These calculated values have been blurred a little, so none is exact.

For reference, the approximate r2SCAN+rVV10 with HSE06 band edges conduction band lineup (InSe measured from La4Ti3O12) for a R3m InSe (0001)/R-3 La4Ti3O12 (01-12) junction is about -3.37 eV.
[approximate r2SCAN+rVV10 with HSE06 band edges] The conduction band lineup (CdSe measured from BeO) for a P63mc CdSe (10-10)/P63mc BeO (11-20) junction is -5.9 eV.
Approximate r2SCAN+rVV10 with HSE06 band edges conduction band lineup (PbS measured from HfSiO4) for a Fm-3m PbS (110)/I41/amd HfSiO4 (100) junction: -3.19 eV.
Question: For a P3121 B2O3 (01-11)/F-43m CdSe (110) junction, what is the conduction band lineup (B2O3 measured from CdSe) in approximate r2SCAN+rVV10 with HSE06 band edges? Answer: 3.5 eV.
